Estimates, from a fitted model

# ML-estimated bulk modulus [GPa]; ML-estimated θ_D [kelvins]; ML-estimated thermal conductivity [W/(m K)]; ML-estimated point of fusion [K]
MgZn2WN4 [Pmn21] 144 448 9.3 1700
Zr₂SiO 168 448 16.9 2100
Rb₂CuO₂ [P2₁/c, monoclinic] 35.5 219 1.57 1000
Cs₃Ge₃BiI₁₂ 11.5 108 0.260 660
sodium bromite 24.9 236 1.72 580
Lu₂Te₂O₇ 84 293 1.82 1500
SrReH9 26.5 317 2.23 670
ErAlGe 85 337 21.4 1600